Predictions of a model fitted to DFT for possibly hypothetical materials

Calculations on La2Mn2Ge2C [C2/m] with ML-DFT (r2SCAN) yield a largest site-resolved magnetic moment of 2.96 Bohr magnetons.
With ML-DFT (r2SCAN), we obtain for V6AuAl5 [Immm] a largest site-resolved magnetic moment of 1.87 Bohr magnetons.
With ML-r2SCAN+U, we obtain for Mg30MnTiO32 [P4/mmm] a largest site-resolved magnetic moment of 4.2 Bohr magnetons.
Calculations on NaLi3Mn2Te2H3 [P4/mmm] with ML-r2SCAN+rVV10 yield a largest site-resolved magnetic moment of 4.1 Bohr magnetons.
With ML-DFT (r2SCAN), we obtain for B4Co3Mn [Im-3m] a largest site-resolved magnetic moment of 1.93 Bohr magnetons.
With ML-DFT (r2SCAN), we obtain for CuSnPdPt11Rh2 [P2] a largest site-resolved magnetic moment of 0.52 Bohr magnetons.
With ML-DFT (r2SCAN), we obtain for KMn(AsO4)(OH) [P-1] a largest site-resolved magnetic moment of 3.23 Bohr magnetons.
With ML-r2SCAN+rVV10, we obtain for Mn2Ta3S6 [C222_1] a largest site-resolved magnetic moment of 4.0 Bohr magnetons.
With ML-DFT (r2SCAN), we obtain for Cr3CdS6 [R-3] a largest site-resolved magnetic moment of 2.81 Bohr magnetons.
Calculations on NiCo [Pm-3m] with ML-DFT (r2SCAN) yield a largest site-resolved magnetic moment of 1.98 Bohr magnetons.
With ML-DFT (r2SCAN), we obtain for Hf2Fe3RhIn2 [Pn-3m] a largest site-resolved magnetic moment of 2.51 Bohr magnetons.
Calculations on Zr2NbCu2O9 [C2/m] with ML-DFT (r2SCAN) yield a largest site-resolved magnetic moment of 0.58 Bohr magnetons.
Calculations on KPu4O12 [Fmmm] with ML-DFT (r2SCAN) yield a largest site-resolved magnetic moment of 2.11 Bohr magnetons.
With ML-DFT (r2SCAN), we obtain for V4GeTe4Se4 [F-43m] a largest site-resolved magnetic moment of 1.65 Bohr magnetons.
Calculations on BaBiFeTiO6 [Pc] with ML-DFT (r2SCAN) yield a largest site-resolved magnetic moment of 3.80 Bohr magnetons.
Calculations on Ni7OsO8 [Fmm2] with ML-DFT (r2SCAN) yield a largest site-resolved magnetic moment of 1.57 Bohr magnetons.